| Crystal | Space group | Theory | Modulus of elasticity in shear [GPa] |
|---|---|---|---|
| Nb5RuGe6 | No. 82 | ML-DFT-r2SCAN | 82 |
| K2Mg3Te4 | No. 6 | ML-r2SCAN+rVV10 | 10.2 |
| CaMg8Ag4 | No. 139 | ML-DFT-r2SCAN | 22.7 |
| Mn2InPS2 | No. 44 | ML-r2SCAN+rVV10 | 19.3 |